# Learned estimates of DFT results for materials that may not exist (not calculations)

At the ML-r2SCAN meta-GGA level, Pt4Co3 (211) (I-43d) shows a surface energy of 1.9 J/m2.
At the ML-r2SCAN meta-GGA level, MgCN2 (I-42d) (temperature: 300) shows a mean lattice thermal conductivity with one isotope of each element at 300 K by the Boltzmann equation in r2SCAN of 12 W/(m K).
According to ML-r2SCAN meta-GGA, Hf6Zr3B2MoN15 (P3) has an electronic permittivity by r2SCAN of 9.
At the ML-r2SCAN meta-GGA level, Ba9Sc2Ni21B3C7 (R-3m) shows a formation energy of -0.2 eV/atom.
According to ML-HSE06 hybrid DFT, Sc5NbN4 (F-43m) has a predicted band gap of 0.0 eV.
According to ML-HSE06 hybrid DFT, ordered La2W2.25Mo0.75O12 (R3) has a predicted band gap of 5.4 eV.
According to ML-r2SCAN meta-GGA, ScHfGe2 (100) (Amm2) has a surface energy of 1.4 J/m2.
According to ML-r2SCAN meta-GGA, Ba6Ta2NbW3N15 (P-1) has a predicted band gap of 2.2 eV.
According to ML-r2SCAN+rVV10, glassy Ta2O5-GeO2-SnO2 (molar ratio 57.5:36.2:6.3) (remark: a learned potential made the glass) has a Young's modulus of 86 GPa.
At the ML-r2SCAN meta-GGA level, CdTiO3 (C2/m) shows a hole mass of 2.6 m_e.
According to ML-r2SCAN+rVV10 on a learned potential's paths, Te migration by the interstitial mechanism in MgBe3Cd4Te6Se2 (P-4m2) (path: the easiest) has a migration barrier of 0.2 eV.
According to ML-r2SCAN meta-GGA, MgNaScSeS2 (Cmcm) has an electron effective mass of 0.9 m_e.
According to ML-GGA-PBEsol, CaHfNi2 (P4/mmm) has a formation energy of -0.3 eV/atom.
According to ML-r2SCAN meta-GGA, K2TaGa2Bi2SbO12 (P31c) has a formation energy of -2.0 eV/atom.
At the ML-r2SCAN+rVV10 level, 1L-WSSe (Se side down) supported on Ag(110) shows a unrelaxed work of separation of 0.7 J/m².
At the ML-r2SCAN+rVV10 level, YRu3Si7 (11-23) (R-3c) shows a work function of 4.4 eV.
According to an ML model of a dielectric-dependent hybrid with spin–orbit coupling, Ba0.5Pb0.5Ti0.75Ge0.25O3/PbHf0.25Ti0.75O3 on LSAT(001) (remark: this method failed a lab check) has a hole barrier from the first layer into the second of -0.2 eV.
At the ML-r2SCAN meta-GGA level, CaY3Au4 (R-3m) shows a formation energy of -0.9 eV/atom.
At the ML-r2SCAN+rVV10 level, monolayer MoTe2 on NiAl(110) shows a unrelaxed work of separation of 0.8 J/m².
According to an ML model of the study of adsorption in HSE06 (starting from r2SCAN's structures), SrFe12B6 (02-21) (R-3m) has an adsorption energy of S by HSE06 of -2.7 eV.
According to ML-r2SCAN, averaged at 300 K, over all directions, AgDyO2 (R-3m) has a mean hole mass of 1.6 mₑ.
According to ML-HSE06 with spin–orbit coupling, the ZnxCd1−xSe (x = 0.3125)/InAs interface, pseudomorphic on GaSb(110) (remark: this method failed a lab check) has an electron barrier from the first layer into the second of -0.4 eV.
At the ML-r2SCAN+rVV10 with HSE06 band edges level, a film of Sc(0001) on ThO2(110) (fluorite structure) shows an electron barrier of 1.5 eV.
According to ML-r2SCAN+rVV10, glassy Se47Te27Sb13Ge13 (remark: a learned potential made the glass) has a Young's modulus of 17 GPa.
At the ML-r2SCAN+rVV10 with HSE06 band edges level, a film of Zn(0001) on CaWO4(112) (scheelite structure) shows an electron barrier of 1.2 eV.
According to ML-HSE06 hybrid DFT, Rb2Na4CdBr8 (P213) has an electronic permittivity of 2.8.
According to ML-r2SCAN+rVV10, glassy Ti0.81La0.19O0.76N0.76 (remark: a learned potential made the glass) has a formation energy of -2.5 eV/atom.
At the ML-r2SCAN+D3 level, glassy S53Ge24Se23 (remark: a learned potential made the glass) shows a formation energy of -0.2 eV/atom.
According to ML-r2SCAN+rVV10, rhombohedral KErS2(10-14)/orthorhombic Ca3SiO(100) (remark: this method failed a lab check) has a work of separation of 0.7 J/m².
According to ML-HSE06 hybrid DFT, C2H7NO2S (P21/c) has a predicted band gap of 7.3 eV.
At the ML-RPBE level, PAg5 (0001) (P-62m) shows an adsorption energy of H by RPBE of 0.1 eV.
According to ML-r2SCAN+rVV10, a film of Pb(001) on HfC(110) (rock salt structure) (remark: this method failed a lab check) has a work of separation of 2.2 J/m².